Within ML-HSE06, hafnium carbodiimide (space group P2$_{1}$/c) is found to have an electronic dielectric constant of 4.83. MoMn$_{5}$As$_{2}$ (space group P$\bar{4}$m2) was studied in ML-r2SCAN, where its formation energy per atom equals -0.13 eV/atom. Within ML-RPBE, the (1 0 0) face of ScBe$_{4}$CrGe$_{4}$ (space group P4/m) is found to have a ΔE$_{ads}$(OH) at the RPBE level of -1.35 eV. Within ML-r2SCAN+rVV10, amorphous Si57Hf34Al9 oxynitride with 23% N (remark: a learned potential made the glass) is found to have a ΔE$_{form}$ of -2.72 eV/atom.